Machine-learning estimates, not calculations

Fm-3m Al(100) on P4/mbm Hf3Si2(111) by ML-estimated r2SCAN+rVV10 → W_sep 3.1 J m-2
cubic TbHg(110)/D03 LaMg3(111) interface by ML-estimated r2SCAN+rVV10 → W_sep 1.9 J m-2
Pm-3m ScPd3(111) on Im-3m Li(111) by ML-estimated r2SCAN+rVV10 → W_sep 2.2 J m-2
β-Ta2N(0001)/hexagonal GaN(0001)B interface by ML-estimated r2SCAN+rVV10 (remark: this method failed a lab check: work of separation) → W_sep 4.4 J m-2
orthorhombic Pt3Ge2(001)/fcc Co(100) interface by ML-estimated r2SCAN+rVV10 → W_sep 2.8 J m-2
fcc Ag(111)/L12 VRh3(110) interface by ML-estimated r2SCAN+rVV10 → W_sep 2.7 J m-2
orthorhombic NiSi(111)/orthorhombic RbO(011) interface by ML-estimated r2SCAN+rVV10 (remark: this method failed a lab check: work of separation) → W_sep 0.6 J m-2
Fd-3m LaPt2(100) on P63mc MoN(10-10) by ML-estimated r2SCAN+rVV10 → W_sep 2.9 J m-2
Ni(001) on YSi(010) by ML-estimated r2SCAN+rVV10 (remark: this method has passed no lab check, and failed one on pairs that react) → W_sep 3.2 J m-2
Mg(0001) on PbWO4(001) by ML-estimated r2SCAN+rVV10 (remark: this method failed a lab check: a work of adhesion's change between two substrates) → W_sep 0.8 J m-2
cubic NbC(100)/hexagonal Ta2AlC(0001) interface by ML-estimated r2SCAN+rVV10 → W_sep 4.3 J m-2
L12 NbRh3(110)/orthorhombic BaSiN2(010) interface by ML-estimated r2SCAN+rVV10 (remark: this method failed a lab check: work of separation) → W_sep 1.2 J m-2
tetragonal Zr3GeO8(001)/cubic PrN(100) interface by ML-estimated r2SCAN+rVV10 → W_sep 1.8 J m-2
RuAl(110) on CaTiO3(100) by ML-estimated r2SCAN+rVV10 (remark: this method failed a lab check: a work of adhesion's change between two substrates) → W_sep 1.5 J m-2
Fm-3m Al(100) on P-3m1 Co2AlSi2(01-11) by ML-estimated r2SCAN+rVV10 → W_sep 2.9 J m-2
tetragonal WB(001)/cubic FeRh(110) interface by ML-estimated r2SCAN+rVV10 → W_sep 4.6 J m-2